At the ML-r2SCAN+rVV10 with HSE06 band edges level, the InP(110)/Ga2AsP(100) [zincblende (110)] heterojunction shows a VBM of InP relative to Ga2AsP of -0.32 eV.
At the ML-r²SCAN level, CaSc2O3 (space group Immm) shows a shear modulus of elasticity of 103 GPa.
At the ML-r2SCAN+rVV10 level, the CoSi2(111)/1L-WSi2N4 contact shows an unrelaxed separation energy per unit area of 0.34 J m⁻².
According to ML-r2SCAN with HSE06 band edges, the LaIr5/Ga2AsSb(001) metal-semiconductor junction (remark: this method failed a lab check) has an n-type barrier height of 0.01 eV.